Sc₃ZnGaPd₃F₈ (P4/mmm, No. 123) | ML-r²SCAN | rms Fermi velocity: 5.5 ×10⁵ m/s
CaZn₂P₂(0001) on a SnSe(010) (Cmcm) substrate, coincidence cell 2 | ML-r2SCAN+rVV10 with HSE06 band edges | conduction offset (film less substrate): 1.1 eV
amorphous Si94C4N2 at 2.569 g/cm³ | ML-r2SCAN with HSE06's shift (remark: a learned potential made the glass; this method failed a lab check) | refractive index at 633 nm: 4.1
KRaGaF₆ (P312, No. 149) | ML-r2SCAN shifted to the HSE06 gap | Abbe number: 99
Ti₄W₆O₂₅ (Pm-3m, No. 221) | ML-r2SCAN+U | predicted band gap with spin-orbit coupling: 0.0 eV
Ac2Al2GeS8 (Cmc21) | ML-r²SCAN | largest clamped film e31f: 0.5 C/m²
AgZnScTe₃ (R3m, No. 160), at 300 K | ML-r²SCAN | frequency below which heat is carried (90%): 83 cm-1
SrY₂Pt₉ (R-3m, No. 166) | ML-r²SCAN | interband ε2 (5 eV): 6.2